Estimated by a model fitted to DFT

With surrogate r2SCAN+rVV10, we obtain for Mo<sub>3</sub>Ge(100)/LaMg<sub>3</sub>(100) a work of separation of 2.56 J/m².

Calculations on CeO<sub>2</sub>(111)/Bi<sub>2</sub>O<sub>2</sub>Se(112) with surrogate r2SCAN+rVV10 yield a work of separation of 0.65 J/m².

Calculations on CoSi(111)/Ti<sub>2</sub>O(0001) with surrogate r2SCAN+rVV10 yield a work of separation of 5.48 J/m².

With surrogate r2SCAN+rVV10, we obtain for TaN(11-20) [P-62m]/ZrSiO<sub>4</sub>(110) (remark: this method failed a lab check: work of separation) a work of separation of 1.18 J/m².

With surrogate r2SCAN+rVV10, we obtain for TmIn<sub>3</sub>(110)/ZnF<sub>2</sub>(100) (remark: this method failed a lab check: work of separation) a work of separation of 1.63 J/m².

Calculations on IrO<sub>2</sub>(110)/CoGa<sub>3</sub>(100) with surrogate r2SCAN+rVV10 yield a work of separation of 2.89 J/m².

Calculations on SrRuO<sub>3</sub>(010)/TiTc(100) with surrogate r2SCAN+rVV10 yield a work of separation of 5.26 J/m².

With surrogate r2SCAN+rVV10, we obtain for Zr<sub>3</sub>AlN(010)/Au(110) a work of separation of 4.1 J/m².

With surrogate r2SCAN+rVV10, we obtain for SrZn<sub>2</sub>P<sub>2</sub>(10-11)/MgI<sub>2</sub>(01-11) a work of separation of 0.53 J/m².

With surrogate r2SCAN+rVV10, we obtain for Cmcm Pd3S(110) on Pm-3m YbHg(100) a work of separation of 3.42 J/m².

Calculations on Ir(111)/Nb<sub>2</sub>AlC(0001) with surrogate r2SCAN+rVV10 yield a work of separation of 6.32 J/m².

With surrogate r2SCAN+rVV10, we obtain for TiS<sub>3</sub>(001)/RbAlF<sub>4</sub>(100) a work of separation of 0.22 J/m².